BaSnO3/PbGeO3 heterojunction grown on K0.5Na0.5Ta0.75Nb0.25O3(001)
functional: an ML model of a dielectric-dependent hybrid with spin–orbit coupling
remark: this method failed a lab check
conduction-band edge of PbGeO3 above that of BaSnO3: -1.56 eV

Ti (P63/mmc), dilute Sn solute
functional: ML-r²SCAN
solution energy relative to the elemental solute: -1.10 eV

La2Rh3ZnAs4 (P-4m2, tetragonal), neutral Rh monovacancy, Rh-rich
functional: ML-r²SCAN
formation enthalpy: 0.87 eV

CaGa2As2(11-20) deposited on Si2N2O(110)
functional: ML-r2SCAN+rVV10
remark: this method failed a lab check
W_sep: 1.51 J m⁻²